formula & symmetry & system & functional & result \\
\hline
BaCaSn & Pnma, #62 & - & ML-r2SCAN+rVV10 & directionally averaged lattice thermal conductivity κ$_{l}$ at 300 K for a monoisotopic composition (Peierls–Boltzmann equation, r2SCAN) 1.82 W/(m K) \\
Au & Fm$\bar{3}$m, #225 & dilute solid solution of beryllium & ML-DFT-r2SCAN & solution energy relative to the elemental solute -0.02 eV \\
Ti$_{6}$In$_{2}$Sn$_{3}$Te$_{19}$Au$_{4}$ & Pna2$_{1}$, #33 & - & ML-r2SCAN+rVV10 & shear modulus G 18.9 GPa \\
TaPtSi & Pnma, #62 & (0 1 0) facet & ML-DFT-r2SCAN & work function φ 4.75 eV \\